Predictions of a model fitted to DFT for real and hypothetical materials

Q: What does ML-r²SCAN+rVV10 with HSE06 band edges give for Fd-3m LaNi2(110) on Ama2 Sr2GeSe4(100) (remark: this method failed a lab check)?
A: The electron injection barrier is 0.36 eV.